Surrogate-model predictions

* monoclinic HfO2, single P atom replacing Hf directly beside Sc substituting for Hf: surrogate HSE06 fixed-charge binding energy (q = +2) 0.52 eV
* cubic diamond (C), Co_i-Cr_i pair: estimated HSE06 energy gain upon Co_i(0) + Cr_i(-1) → Co_i–Cr_i(-1) 2.53 eV
* bixbyite In2O3 in Ia-3, Ga_In-Cr_i pair: ML-predicted HSE06 stabilization energy of the pair in Ga_In(0) + Cr_i(+1) → Ga_In–Cr_i(+1) 0.42 eV
* HfSiO4 in I41/amd, B_Si-Cl_i pair: ML-HSE06 binding energy (positive if they attract) (Fermi level at mid-gap) 1.45 eV
* wurtzite AlN, Sr occupying one Al site and a single N interstitial on neighbouring sites: ML-predicted HSE06 binding energy of the complex formed via Sr_Al(+1) + N_i(+1) → Sr_Al–N_i(+2) 1.61 eV
* zinc-blende CdTe in F-43m, tellurium vacancy next to a Cu_i interstitial: surrogate HSE06 binding energy of the pair in charge state +3 -0.46 eV
* cubic BAs, silicon in place of one arsenic atom beside germanium replacing a boron atom: ML-predicted HSE06 binding energy (positive if they attract) (between neutral defects) 2.5 eV
* 2H-WSe2 in P63/mmc, nearest-neighbor pair of Re on the W site and a Mo atom occupying a W site: estimated HSE06 defect-pair binding energy for Mo_W(0) + Re_W(-1) → Mo_W–Re_W(-1) -0.16 eV
* anatase TiO2 in I41/amd, complex of Nb at a Ti site and substitutional Te on the O sublattice: estimated HSE06 charge-neutral pair binding energy -0.01 eV
* silicon, Y at a site normally held by Si next to an extra Co atom between lattice sites: estimated HSE06 charge-neutral pair binding energy 1.46 eV
* hexagonal La2O3, nearest-neighbour pair of B substituting for La and P occupying one La site: ML-HSE06 energy gain upon B_La(0) + P_La(-2) → B_La–P_La(-2) 0.92 eV
* alpha-quartz GeO2 in P3121, nearest-neighbor pair of substitutional niobium on the germanium sublattice and an Ag_Ge substitution: ML-predicted HSE06 defect-pair binding energy for Ag_Ge(0) + Nb_Ge(+1) → Ag_Ge–Nb_Ge(+1) 0.75 eV
* baddeleyite (ZrO2), Cd replacing a Zr atom paired with a Cr_i interstitial: ML-HSE06 binding energy (Fermi level at the host's own trapped hole's level) 0.36 eV
* β-Ga2O3, 1NN complex of F on the O sublattice with Zr occupying one Ga site: estimated HSE06 binding energy of the neutral pair -0.62 eV
* InGaZnO4 in P2/m, nearest-neighbor pair of an extra, interstitial potassium atom and a F_i interstitial, an ordered alloy: estimated HSE06 energy gain upon F_i(+1) + K_i(+1) → F_i–K_i(+2) -0.01 eV
* orthorhombic Si2N2O, one O atom in place of a host N atom immediately neighbouring Se occupying one N site: estimated HSE06 binding energy in the neutral charge state 2.35 eV
* alpha-Al2O3 in R-3c, complex of a single Zr atom replacing Al and Y occupying one Al site at nearest-neighbour separation: ML-HSE06 pair binding energy for a Fermi level at the valence band's top -0.09 eV
* wurtzite GaN, complex of a Si atom occupying a N site and a C interstitial: ML-predicted HSE06 defect-pair binding energy for Si_N(+1) + C_i(+1) → Si_N–C_i(+2) 2.02 eV
* zinc-blende GaAs, nearest-neighbor pair of Sc in place of one Ga atom and Ga substituting for As: estimated HSE06 binding energy (positive if they attract) (Ga_As(-2) + Sc_Ga(0) → Ga_As–Sc_Ga(-2)) 0 eV
* bulk hexagonal BN, complex of Mn substituting for B and a Co interstitial: ML-estimated HSE06 association energy for Mn_B(+1) + Co_i(+1) → Mn_B–Co_i(+2) 0.6 eV
* wurtzite ZnO, complex of a C atom occupying an O site and a Nb atom occupying a Zn site: surrogate HSE06 energy gain upon C_O(-1) + Nb_Zn(+1) → C_O–Nb_Zn(0) 1.61 eV
* zinc-blende GaSb, complex of Mg at a Ga site and substitutional Se on the Sb sublattice: estimated HSE06 binding energy with the Fermi level at mid-gap 0.71 eV
* quartz (SiO2) in P3221, Cu on Si's site next to Sn on Si's site: estimated HSE06 neutral binding energy 0.47 eV
* MgO in Fm-3m, complex of an extra, interstitial Cl atom and a H interstitial: ML-HSE06 pair binding energy (Cl_i(-1) + H_i(-1) → Cl_i–H_i(-2)) 0.05 eV
* 2H-MoS2 in P63/mmc, 1NN complex of one S atom in place of a host Mo atom with interstitial Cu: ML-HSE06 reaction energy gain for S_Mo(-1) + Cu_i(0) → S_Mo–Cu_i(-1) 1.37 eV
* zinc-blende ZnSe, 1NN complex of a single Zr atom replacing Zn with an empty Se lattice site: ML-predicted HSE06 defect-pair binding energy for Zr_Zn(+2) + v_Se(+2) → Zr_Zn–v_Se(+4) -1.47 eV
* 4H-SiC, Ga on Si's site next to Sn on Si's site: estimated HSE06 binding energy (positive if they attract) (Ga_Si(0) + Sn_Si(0) → Ga_Si–Sn_Si(0)) 0 eV
* zinc-blende InP in F-43m, nearest-neighbour pair of substitutional Be on the In site and Ga occupying one In site: ML-HSE06 defect-pair binding energy for Be_In(-1) + Ga_In(0) → Be_In–Ga_In(-1) -0.06 eV
* bulk 2H-WS2, I on S's site next to P on S's site: surrogate HSE06 neutral-state association energy 1.81 eV
* cubic CeO2, Mo substituting for Ce with the Re_Ce substitutional defect as its nearest neighbour: ML-estimated HSE06 complex binding energy, Mo_Ce(-1) + Re_Ce(-2) → Mo_Ce–Re_Ce(-3) 0.57 eV
* zinc-blende ZnS, nearest-neighbor pair of Zr on the Zn site and a Cl_S substitution: surrogate HSE06 pair binding energy for a Fermi level at the conduction band's bottom 0.4 eV
* β-Si3N4, B on Si's site next to In on Si's site: estimated HSE06 binding energy (positive if they attract) (B_Si(0) + In_Si(0) → B_Si–In_Si(0)) 0.9 eV